# Output of a DFT surrogate for real and hypothetical materials

ML-r²SCAN gives a-Hf17.9Si10.3Al6.2O65.6 (remark: a learned potential made the glass) a static dielectric constant of 11.

ML-r²SCAN predicts that a-Si–B–Al–O–N (27.7 at.% Si, 4.3 at.% B, 4 at.% Al, 56.3 at.% O and 7.7 at.% N) (remark: a learned potential made the glass) has a static dielectric constant of 4.4.

ML-r²SCAN predicts that a-GaTeSe (atomic ratio Ga:Te:Se = 52:13:35) (remark: a learned potential made the glass) has a static dielectric constant of 14.

ML-r²SCAN predicts that a-SiCN:H (25 at.% Si, 23 at.% C, 14 at.% N and 38 at.% H, 2.296 g/cc) (remark: a learned potential made the glass) has a static dielectric constant of 6.6.

ML-r²SCAN gives a-GeAsTeSe (atomic ratio Ge:As:Te:Se = 29:20:8:43) (remark: a learned potential made the glass) a static dielectric constant of 13.

ML-r²SCAN predicts that amorphous Si73Ge17Sr10 oxynitride with 50% N (remark: a learned potential made the glass) has a static dielectric constant of 8.

ML-r²SCAN predicts that a-HfN (atomic ratio Hf:N = 72:28, 2.551 g/cc) (remark: a learned potential made the glass) has a static dielectric constant of 17.

ML-r²SCAN gives a-Si19.7Hf10.3Ti3.3O66.7 (remark: a learned potential made the glass) a static dielectric constant of 8.